Estimated by a model fitted to DFT

| Compound | Space group | Case | Method | Remark | Result |
|---|---|---|---|---|---|
| theta-alumina | - | pair made of sulfur at the oxygen position and the fluorine interstitial | surrogate HSE06 | - | binding energy (positive if they attract) (S_O(+2) + F_i(+1) → S_O–F_i(+3)) 2.51 eV |
| AlAs | F-43m | Si migration by the interstitial mechanism, zinc-blende, charge 0 | ML-HSE06 | - | migration barrier 1 eV |
| Si2N2O | Cmc21 | O on N's site next to Y on Si's site | surrogate HSE06 | - | binding energy (positive if they attract) (O_N(+1) + Y_Si(0) → O_N–Y_Si(+1)) 1.42 eV |
| bixbyite indium oxide | - | migration of the Ta(In)–V(In) pair, singly negative | ML-predicted r²SCAN | - | migration barrier 3.14 eV |
| HfO2 | Pca21 | Li on Hf's site next to N on O's site | ML-HSE06 | - | binding energy (positive if they attract) (Li_Hf(-1) + N_O(+3) → Li_Hf–N_O(+2)) 3.94 eV |
| hexagonal lanthanum oxide | - | pair made of carbon at the lanthanum position and carbon at the oxygen position | ML-predicted HSE06 | - | binding energy (positive if they attract) (C_La(+1) + C_O(+4) → C_La–C_O(+5)) 2.81 eV |
| 3C-silicon carbide | - | pair made of boron at the carbon position and nitrogen at the silicon position | ML-predicted HSE06 | - | binding energy (positive if they attract) (B_C(0) + N_Si(+1) → B_C–N_Si(+1)) 1.61 eV |
| silicon | - | pair made of tellurium on a lattice site and the manganese interstitial | ML-estimated HSE06 | - | binding energy (positive if they attract) (Te_Si(+1) + Mn_i(+1) → Te_Si–Mn_i(+2)) 0.26 eV |
| zinc-blende ZnS | - | interstitial bromine diffusion, singly positive | surrogate r²SCAN | - | migration barrier 0.65 eV |
| ordered Hf0.5Zr0.5O2 | Pc | pair made of lanthanum at the hafnium position and the potassium interstitial, ordered alloy structure | estimated HSE06 | - | binding energy (positive if they attract) (Fermi level at the conduction band's bottom) 0.27 eV |
| 2H-WS2 | P63/mmc | Cu on W's site next to Zr on W's site | ML-HSE06 | shallow levels aren't counted | transition level above valence band (-1/-2) 0.67 eV |
| zinc-blende Si0.5Ge0.5 | - | pair made of nitrogen at the silicon position and a germanium vacancy, ordered alloy structure | estimated HSE06 | shallow levels aren't counted | transition level above valence band (-1/-2) 0.87 eV |
| alpha-quartz SiO2 | P3221 | Te on O's site next to Zr on Si's site | ML-HSE06 | - | binding energy (positive if they attract) (Te_O(-1) + Zr_Si(0) → Te_O–Zr_Si(-1)) 1.02 eV |
| C | Fd-3m | Se on C's site next to a vacancy of C | ML-HSE06 | - | binding energy (positive if they attract) (Se_C(0) + v_C(-1) → Se_C–v_C(-1)) 9.22 eV |
| hexagonal boron nitride | - | interstitial aluminum diffusion, net charge 0 | ML-estimated HSE06 | - | migration barrier 0.27 eV |
| α-quartz GeO2 | P3121 | S on O's site next to Y on Ge's site | surrogate HSE06 | - | binding energy (positive if they attract) (S_O(+2) + Y_Ge(+1) → S_O–Y_Ge(+3)) 3.02 eV |